Estimated by a model fitted to DFT

[ML-estimated r²SCAN+rVV10] hexagonal technetium (0001)/hexagonal tungsten diselenide (0001) (remark: this method failed a lab check: work of separation): interface separation energy = 1.2 J/m²
[ML-estimated r²SCAN+rVV10] hexagonal YGa2 (10-11)/indium monoselenide (0001) (P-6m2) (remark: this method failed a lab check: work of separation): interface separation energy = 0.5 J/m²
[ML-estimated r²SCAN+rVV10] P-3m1 MgO2H2(0001) on P42/mnm ZnF2(101): interface separation energy = 0.4 J/m²
[ML-estimated r²SCAN+rVV10] cubic LaMg (110)/cubic trimolybdenum silicide (110): interface separation energy = 3 J/m²
[ML-estimated r²SCAN+rVV10] tetragonal CuMnAs (001)/orthorhombic Na2PtO2 (011) (remark: this method failed a lab check: work of separation): interface separation energy = 0.9 J/m²
[ML-estimated r²SCAN+rVV10] P-4m2 Si3Ge(112) [diamond structure (110)] on F-43m SiGe(110): interface separation energy = 3.3 J/m²
[ML-estimated r²SCAN+rVV10] R-3m KHoS2(0001) on I4/mmm Ba2ZnN2(101): interface separation energy = 1.1 J/m²
[ML-estimated r²SCAN+rVV10] tetragonal Zr2Ni (110)/rhombohedral thallium bismuth telluride (0001) (remark: this method failed a lab check: work of separation): interface separation energy = 2.1 J/m²
[ML-estimated r²SCAN+rVV10] Fm-3m Ir2P(100) on Pm-3m NdCd(111): interface separation energy = 4.2 J/m²
[ML-estimated r²SCAN+rVV10] orthorhombic dimolybdenum carbide (010)/tetragonal cobalt distannide (100): interface separation energy = 2.7 J/m²
[ML-estimated r²SCAN+rVV10] P4/mmm CoPt(101) on P2/c ScNbO4(010) (remark: this method failed a lab check: work of separation): interface separation energy = 1 J/m²
[ML-estimated r²SCAN+rVV10] hexagonal tantalum disilicide (0001)/tetragonal dicobalt boride (110): interface separation energy = 4.9 J/m²
[ML-estimated r²SCAN+rVV10] Sr(001) on GaN(10−10) (wurtzite structure) (remark: this method failed its lab check): work of interfacial separation per unit area = 1.6 J/m²
[ML-estimated r²SCAN+rVV10] orthorhombic strontium zinc oxide (001)/orthorhombic barium magnesium fluoride (010): interface separation energy = 1.1 J/m²
[ML-estimated r²SCAN+rVV10] hafnium oxide (001) (Pbca)/monoclinic tantalum oxynitride (100): interface separation energy = 3.4 J/m²
[ML-estimated r²SCAN+rVV10] Fm-3m HfC(100) on R-3m NaInSe2(11-20) (remark: this method failed a lab check: work of separation): interface separation energy = 0.7 J/m²
[ML-estimated r²SCAN+rVV10] tantalum nitride (10-11) (P-6m2)/M'-GdTaO4 (001) (remark: this method failed a lab check: work of separation): interface separation energy = 2.6 J/m²
[ML-estimated r²SCAN+rVV10] bcc sodium (110)/cubic LaPt2 (111): interface separation energy = 1.2 J/m²
[ML-estimated r²SCAN+rVV10] cubic iron (110)/hexagonal CaAgP (0001) (remark: this method failed a lab check: work of separation): interface separation energy = 1.3 J/m²
[ML-estimated r²SCAN+rVV10] P63/mmc Ru(0001) on Cmcm YGe3(010): interface separation energy = 4.2 J/m²
[ML-estimated r²SCAN+rVV10] I41/amd MoB(001) on I-42m Cu2ZnSiTe4(001) (remark: this method failed a lab check: work of separation): interface separation energy = 1.5 J/m²
[ML-estimated r²SCAN+rVV10] P63/mmc Cd(10-10) on P-6m2 TaN(10-10): interface separation energy = 1 J/m²
[ML-estimated r²SCAN+rVV10] cubic iridium (111)/C15 NdPt2 (100): interface separation energy = 3.8 J/m²
[ML-estimated r²SCAN+rVV10] hexagonal magnesium (0001)/hexagonal Y5Ge3 (0001): interface separation energy = 1.5 J/m²
[ML-estimated r²SCAN+rVV10] cubic LaCd (110)/δ-NbN (100): interface separation energy = 1.9 J/m²
[ML-estimated r²SCAN+rVV10] Fm-3m Al(110) on Cmcm V2B3(111): interface separation energy = 2.6 J/m²
[ML-estimated r²SCAN+rVV10] β-Mo2N (100)/CsCl-type thallium chloride (110) (remark: this method failed a lab check: work of separation): interface separation energy = 1 J/m²
[ML-estimated r²SCAN+rVV10] cubic thorium mononitride (111)/cubic ZrRh3 (111): interface separation energy = 4.3 J/m²
[ML-estimated r²SCAN+rVV10] rhombohedral strontium cyanamide (01-12)/rhombohedral KErS2 (10-14): interface separation energy = 0.7 J/m²
[ML-estimated r²SCAN+rVV10] rock-salt holmium monosulfide (100)/trigonal praseodymium(III) oxide (0001) (remark: this method failed a lab check: work of separation): interface separation energy = 1.1 J/m²
[ML-estimated r²SCAN+rVV10] L12 trinickel silicide (100)/marcasite-type copper diselenide (010): interface separation energy = 2.6 J/m²
[ML-estimated r²SCAN+rVV10] C15 HfMo2 (100)/orthorhombic barium carbonate (101) (remark: this method failed a lab check: work of separation): interface separation energy = 1.3 J/m²